Estimated by a model fitted to DFT

crystal & space group & case & theory & remark & result \\
\hline
hexagonal GeO$_{2}$ & - & substitutional Sr on the Ge site next to substitutional As on the O site ($\mathrm{Sr_{Ge}}$–$\mathrm{As_{O}}$) & surrogate HSE06 & - & pair binding energy for ($\mathrm{As_{O}}$–$\mathrm{Sr_{Ge}}$)[0] from $\mathrm{As_{O}}$[+1] + $\mathrm{Sr_{Ge}}$[-1] (positive means attraction) 3.51 eV \\
diamond (C) & - & substitutional S dopant next to a substitutional Ga dopant ($\mathrm{S_{C}}$–$\mathrm{Ga_{C}}$) & estimated HSE06 & - & pair binding energy for neutral defects (positive means attraction) 4.12 eV \\
InGaZnO4 & P2/m & Mn on Zn's site next to Ta on Ga's site, an ordered alloy & ML-HSE06 & - & pair binding energy for Fermi energy at mid-gap (positive means attraction) 0.1 eV \\
CdTe & - & interstitial S ($\mathrm{S_{i}}$) diffusion, net charge 0 & ML-r2SCAN & - & migration barrier 0.55 eV \\
HfZrO$_{4}$ & No. 7 & interstitial O next to substitutional Mg on the Zr site ($\mathrm{O_{i}}$–$\mathrm{Mg_{Zr}}$), ordered alloy & ML-HSE06 & shallow levels aren't counted & transition level ε(-4/-2) measured from the VBM 2.62 eV \\
GaN & - & interstitial Sc ($\mathrm{Sc_{i}}$) diffusion, singly positive & ML-predicted r2SCAN & - & migration barrier 1.78 eV \\
SiC & No. 186 & interstitial Mn ($\mathrm{Mn_{i}}$) diffusion, 4H, net charge 0 & ML-r2SCAN & - & migration barrier 2.42 eV \\
monoclinic HfO2 & P21/c & Na on Hf's site next to interstitial N & ML-estimated HSE06 & - & pair binding energy for Fermi energy at the conduction band edge (positive means attraction) -1.28 eV \\
GaP & - & Mn in an interstitial position next to substitutional Zr on the Ga site ($\mathrm{Mn_{i}}$–$\mathrm{Zr_{Ga}}$) & ML-HSE06 & shallow levels aren't counted & transition level ε(0/+1) measured from the VBM 1.47 eV \\
ceria (CeO2) & Fm-3m & Nb on Ce's site next to Si on Ce's site & ML-predicted HSE06 & - & pair binding energy for ($\mathrm{Nb_{Ce}}$–$\mathrm{Si_{Ce}}$)[+1] from $\mathrm{Nb_{Ce}}$[+1] + $\mathrm{Si_{Ce}}$[0] (positive means attraction) 0.45 eV \\
monoclinic ZrO$_{2}$ & No. 14 & substitutional Sr on the Zr site next to substitutional Be on the Zr site ($\mathrm{Sr_{Zr}}$–$\mathrm{Be_{Zr}}$) & surrogate HSE06 & shallow levels aren't counted & transition level ε(-2/0) measured from the VBM 1.36 eV \\
InP & - & Na in an interstitial position next to substitutional Si on the In site ($\mathrm{Na_{i}}$–$\mathrm{Si_{In}}$) & estimated HSE06 & - & pair binding energy for ($\mathrm{Si_{In}}$–$\mathrm{Na_{i}}$)[+2] from $\mathrm{Si_{In}}$[+1] + $\mathrm{Na_{i}}$[+1] (positive means attraction) -0.4 eV \\
AlN & - & vacancy-mediated Ba diffusion on the Al sublattice, net charge -4 & ML-predicted r2SCAN & - & migration barrier 3.09 eV \\
ZrN & No. 225 & vacancy-mediated Ag diffusion on the Zr sublattice, rock-salt & ML-estimated r2SCAN & - & migration barrier 3.35 eV \\
CoSi$_{2}$ & No. 225 & vacancy-mediated Pd diffusion on the Si sublattice, fluorite-type & ML-r2SCAN & - & migration barrier 1.9 eV \\
α-quartz SiO$_{2}$ & No. 154 & Li in an interstitial position next to substitutional Na on the Si site ($\mathrm{Li_{i}}$–$\mathrm{Na_{Si}}$) & ML-HSE06 & - & pair binding energy for neutral defects (positive means attraction) 7.71 eV \\
theta-Al$_{2}$O$_{3}$ & - & substitutional Zr on the Al site next to substitutional Mo on the Al site ($\mathrm{Zr_{Al}}$–$\mathrm{Mo_{Al}}$) & ML-estimated HSE06 & - & pair binding energy for ($\mathrm{Mo_{Al}}$–$\mathrm{Zr_{Al}}$)[+3] from $\mathrm{Mo_{Al}}$[+2] + $\mathrm{Zr_{Al}}$[+1] (positive means attraction) -0.84 eV \\
Ge & - & Li in an interstitial position next to a substitutional Sb dopant ($\mathrm{Li_{i}}$–$\mathrm{Sb_{Ge}}$) & ML-estimated HSE06 & shallow levels aren't counted & transition level ε(0/+2) measured from the VBM 0.64 eV \\
β-Ga$_{2}$O$_{3}$ & No. 12 & Na in an interstitial position next to substitutional Cu on the Ga site ($\mathrm{Na_{i}}$–$\mathrm{Cu_{Ga}}$) & ML-predicted HSE06 & shallow levels aren't counted & transition level ε(-1/0) measured from the VBM 2.23 eV \\
Si & Fd-3m & C migration by the vacancy mechanism, diamond-cubic, on Si's site, paired with a vacancy of Si, charge -1 & ML-r2SCAN & - & migration barrier 2.62 eV \\
NiSi & No. 62 & vacancy-mediated B diffusion on the Ni sublattice, orthorhombic & surrogate r2SCAN & - & migration barrier 2.01 eV \\
LaAlO$_{3}$ & No. 167 & interstitial Br ($\mathrm{Br_{i}}$) diffusion, rhombohedral, singly negative & estimated HSE06 & - & migration barrier 1.07 eV \\
MgO & - & interstitial Te ($\mathrm{Te_{i}}$) diffusion, doubly negative & ML-r2SCAN & - & migration barrier 1.75 eV \\
BAs & No. 216 & vacancy-mediated Zr diffusion on the B sublattice, zinc-blende, singly positive & estimated HSE06 & - & migration barrier 4.3 eV \\
anatase (TiO$_{2}$) & - & H in an interstitial position next to substitutional Se on the O site ($\mathrm{H_{i}}$–$\mathrm{Se_{O}}$) & ML-HSE06 & - & pair binding energy for Fermi level at the host's own trapped hole's level (positive means attraction) -1.21 eV \\
hexagonal La2O3 & P-3m1 & interstitial Mn next to interstitial O & surrogate HSE06 & shallow levels aren't counted & transition level ε(-2/-1) measured from the VBM 3.85 eV \\
GaAs & - & Cu in an interstitial position next to substitutional Si on the Ga site ($\mathrm{Cu_{i}}$–$\mathrm{Si_{Ga}}$) & ML-HSE06 & - & pair binding energy for ($\mathrm{Si_{Ga}}$–$\mathrm{Cu_{i}}$)[+2] from $\mathrm{Si_{Ga}}$[+1] + $\mathrm{Cu_{i}}$[+1] (positive means attraction) -0.24 eV \\
SnO$_{2}$ & No. 136 & vacancy-mediated I diffusion on the O sublattice, rutile, singly positive & ML-estimated r2SCAN & - & migration barrier 2.97 eV \\
β-Si$_{3}$N$_{4}$ & - & K in an interstitial position next to substitutional Ba on the Si site ($\mathrm{K_{i}}$–$\mathrm{Ba_{Si}}$) & ML-predicted HSE06 & - & pair binding energy for ($\mathrm{Ba_{Si}}$–$\mathrm{K_{i}}$)[0] from $\mathrm{Ba_{Si}}$[-1] + $\mathrm{K_{i}}$[+1] (positive means attraction) 1.33 eV \\
tetragonal SnO & - & substitutional Ta on the Sn site next to substitutional Fe on the Sn site ($\mathrm{Ta_{Sn}}$–$\mathrm{Fe_{Sn}}$) & surrogate HSE06 & - & pair binding energy for Fermi energy at mid-gap (positive means attraction) 0.05 eV \\
CuAu-I ordered InGaAs$_{2}$ & No. 115 & Ga vacancy next to substitutional O on the As site ($\mathrm{V_{Ga}}$–$\mathrm{O_{As}}$), ordered alloy & estimated HSE06 & - & pair binding energy for neutral defects (positive means attraction) 1.91 eV \\
zinc-blende SiGe & - & substitutional P on the Si site next to substitutional B on the Si site ($\mathrm{P_{Si}}$–$\mathrm{B_{Si}}$), ordered alloy & estimated HSE06 & - & pair binding energy for ($\mathrm{B_{Si}}$–$\mathrm{P_{Si}}$)[0] from $\mathrm{B_{Si}}$[-1] + $\mathrm{P_{Si}}$[+1] (positive means attraction) 0.28 eV \\